Estimates for ideal, clean interfaces

crystal	method	ideal work of separation [J/m^2]
Fd$\bar{3}$m YRh$_2$(110)/Fd$\bar{3}$m LaPt$_2$(100) stack	ML-estimated r²SCAN+rVV10	3.24